Estimates from a network trained on simulations (not calculations).

ML-r²SCAN+rVV10 gives amorphous Ga22B8Se38Te32 (remark: a learned potential made the glass) a Young's modulus of 24.0 GPa. ML-r²SCAN+rVV10 gives amorphous Sr0.52La0.34Zr0.14O1.31 (remark: a learned potential made the glass) a Young's modulus of 66 GPa. ML-r²SCAN+rVV10 predicts that amorphous B0.43Si0.28Al0.22Ti0.07O1.675 (remark: a learned potential made the glass) has a Young's modulus of 54 GPa. ML-r²SCAN+rVV10 gives amorphous Al0.54Ge0.32Si0.09Ba0.05O1.68 (remark: a learned potential made the glass) a Young's modulus of 99 GPa.